Surrogate-model predictions

- cubic Nb₃Pt(110) on top of cubic ZrMo₂(100): estimated r2SCAN+rVV10 ideal work of separation 4.66 J m-2
- hexagonal MgB₂(101̄1) on top of NaCl-type NaI(110): estimated r2SCAN+rVV10 (remark: this method failed a lab check: work of separation) ideal work of separation 0.48 J m-2